Task: estimate the ML-r2SCAN+rVV10 result for Rb4Ge4Br3Cl9 in P-1.
Answer: modulus of rigidity (G) 6.8 GPa